Output of a DFT surrogate for known or invented materials.

ML-DD-RSH-CAM predicts that a vacancy on the N sublattice (VN) in RaGe2O2N2 (P321) (remark: further charges may be stable) has a (+1/0) CTL above the VBM of 3.55 eV.

ML-r2SCAN+rVV10 gives LaCuO2(01-12) on top of hexagonal BN(0001) (remark: this method failed a lab check) a work of interfacial separation of 0.39 J/m2.

ML-r2SCAN+rVV10 predicts that Al(111) on top of In2O3(0001) (corundum structure) (remark: this method failed a lab check) has a work of separation (WoS) of 1.52 J/m2.

ML-r²SCAN gives a (120)-oriented surface of BaGeO3 (Pbcm) an E_vac − E_VBM of 5.89 eV.

an ML model of the study of a defect (r2SCAN, against HSE06's band edges) gives a Co atom occupying a Nd lattice site in Ir2Nd2BaH12Te (P2_1/m, monoclinic) (remark: further charges may be stable) a defect formation energy at mid-gap under the most favorable growth conditions of 3.41 eV.

ML-r²SCAN predicts that Zr2Zn5Al (Pbam) has a predicted band gap E_g of 0.00 eV.

ML-r2SCAN+rVV10 gives BaSrZnSb2 (Cmc2_1) (absolute temperature 300 K) an isotopically pure κ_ph of 1.37 W/mK.

ML-r²SCAN predicts that NiSn4Te8 (P-1) has a predicted band gap E_g of 0.00 eV.

ML-r2SCAN+rVV10 with HSE06 band edges gives Sb(0001) on ZrO2(101) (tetragonal zirconia structure) an n-type Schottky barrier of 1.91 eV.

ML-r2SCAN with HSE06 band edges gives F in an interstitial position (F_i) in Ba4SrO5 (I4/m) (at the defect's most favorable μ limit) (remark: further charges may be stable) a ΔH_f (E_F = E_VBM + E_g/2) of 0.71 eV.

ML-r²SCAN predicts that YAlSe3 (Pnma) has a formation energy per atom of -1.57 eV atom⁻¹.

ML-r²SCAN predicts that TaWCN (P1) has a free-carrier plasma frequency of 1.35 eV.

ML-r2SCAN+rVV10 with HSE06 band edges predicts that P2/c GdTaO4(001) on P63/mmc MoTe2(0001) (remark: 4f levels left out) has a valence band offset of the film with respect to the substrate of -3.17 eV.

ML-r2SCAN with HSE06 band edges gives the MnSi/GaAs(001) contact (remark: this method failed a lab check) an n-type Schottky barrier of 0.64 eV.

ML-r²SCAN gives Sn5SiO3 (P2_1) a mean linear CTE at 300 K of 8.4 ppm/K.

ML-r2SCAN+rVV10 with HSE06 band edges predicts that the IrO2(110)/BiOBr monolayer contact (remark: this method failed a lab check) has an n-type Schottky barrier of 0.07 eV.

ML-r2SCAN+rVV10 with HSE06 band edges gives the Al(100)/SnS2 monolayer contact (remark: this method failed a lab check) an n-type Schottky barrier of 0.71 eV.

ML-r2SCAN with HSE06 band edges predicts that C on the O site (CO) in MgTi2O5 (Cmcm) (at the defect's most favorable μ limit) (remark: further charges may be stable) has a ΔH_f (E_F = E_VBM + E_g/2) of 2.64 eV.

an ML model of a dielectric-dependent hybrid + SOC gives NaSbO3/La0.5Y0.5ScO3 on Ba0.5Pb0.5Sn0.5Ti0.5O3(001) (remark: this method failed a lab check) a valence band offset of the first layer with respect to the second layer of -0.55 eV.

ML-r²SCAN predicts that Pt3Zn3Ga (R-3m) has a free-carrier plasma frequency of 5.90 eV.

ML-r2SCAN+rVV10 gives Ge2S3 (P4/nmm) an elastic shear modulus of 18.3 GPa.

ML-HSE06 gives Tl4VF7 (C2/m) a predicted band gap E_g of 3.25 eV.

ML-r²SCAN gives ErAs on InAlAs2(110) an areal energy density of the interface of 0.73 J/m2.

ML-r²SCAN gives MoS3 (P2_1/m) a high-frequency dielectric constant ε_∞ (r2SCAN) of 10.7.

ML-r2SCAN+rVV10 predicts that Pb2ZrTiO6(110) [perovskite (100)] on top of NaTmS2(10-14) (remark: this method failed a lab check) has a work of interfacial separation of 1.77 J/m2.

ML-r2SCAN+U predicts that the (01-12) surface of Mn5H8W2N4O14 (P3221) (from the bulk band edges) has an E_vac − E_VBM of 5.31 eV.

an ML model of the study of adsorption in HSE06+D4 (starting from r2SCAN+rVV10's structures) predicts that the (010) surface of BaTeO4 (Pbcn) has an adsorption energy E_ads of CO calculated using HSE06 with the D4 dispersion correction of -0.43 eV.

ML-r2SCAN+rVV10 gives amorphous Si0.65B0.26P0.09O1.465N0.3 (remark: a learned potential made the glass) a density of 2.24 g/cm3.

an ML model of a learned potential predicts that amorphous Se29Si16S55 has a density of 2.40 g/cm3.

ML-r2SCAN+rVV10 predicts that KScPo2 (P6_3/mmc) has an electron effective mass of 0.74 m0.

ML-r2SCAN with HSE06 band edges predicts that the La self-interstitial (La_i) in La2MoO6 (I4_1/acd) (remark: further charges may be stable) has a (+1/0) CTL above the VBM of 3.11 eV.

ML-r²SCAN predicts that Y2In7 (P-31m) has a Drude plasma frequency calculated with r2SCAN of 5.00 eV.